Rough figures, taken from calculations and perturbed at random.

Evaluating the metastable (+1/0) donor level above the valence band for a sulfur dopant on an oxygen site neighboring fluorine at an interstitial site in baddeleyite-type hafnium oxide (remark: S_O–F_i can rearrange into a lower defect) with approximate r²SCAN gives about 2.17 eV.
The approximate HSE value of the segregation energy from bulk GaAs for phosphorus occupying the arsenic site at the boundary between the AlAs layer and the underlying GaAs(001) (areal density 1.56 × 10¹⁴ cm⁻²) is about -0.11 eV.
For As in place of Ge or Si at the interface of Si on Si0.75Ge0.25(001) (1.66×10¹⁴ per cm²) (remark: the alloy is an ordered stand-in), approximate r²SCAN gives the solute energy relative to the main interface site (substituted for Ge, second atomic layer on the Si0.75Ge0.25 side) as 0.02 eV.
Approximate r²SCAN predicts the E_m along [0 0 1] for interstitial palladium diffusion in ZrSiO4 (zirconium silicate) (I4_1/amd, #141, zircon-type, q=0) to be about 0.3 eV.
